Estimates, from a fitted model

For each compound: ML-estimated total thermal conductivity [W m⁻¹ K⁻¹]; ML-estimated bulk modulus [GPa]; ML-estimated volume per atom [Å³]
rhombohedral Ag0.25Na0.75Tl2I3 (No. 148) 0.260, 17, 36.8
Nd2Se2Mo2O13 1.63, 63, 14.18
V3Ru3Sb4 6.0, 130, 17.90
CsAs2Os2 6.9, 54, 23.6
NaDyTe2 1.67, 31, 31.5
CsLi5S3 2.51, 30, 19.62
KCeO2 3.00, 76, 17.75
K3Pd4F19 1.46, 21, 14.45
Zn2YCa3O7 2.69, 110, 13.57
hexagonal Zn0.9Mg0.1Se (No. 186) 4.53, 63, 23.0
RbLiSe 1.58, 24, 26.6
tetragonal SrIrPbS3F (No. 129) 1.19, 54, 20.9
Sm2Hf2S7 1.01, 90, 21.6
LiY0.13Lu0.87F4 3.95, 90, 11.64
Sr0.9036Ba0.1004Mg0.982Fe0.011Mn0.003C2O6 3.22, 90, 11.31
orthorhombic Ba5Al2Sb6 (No. 55) 0.95, 34, 36.4
Pb0.57Sr0.43S 1.17, 49, 26.9
InAs0.04Sb0.96 8.0, 47, 33.9
FeNiS2 5.8, 80, 15.44
CaTe0.06Se0.94 5.8, 52, 26.4
CsHoBeF6 1.49, 34, 15.98
rhombohedral LiCd0.04Co0.96O2 (No. 166) 8.6, 160, 8.21
LiMnTlCl4 0.66, 21, 25.4
orthorhombic CsAg2F3 (No. 62) 0.404, 30, 19.80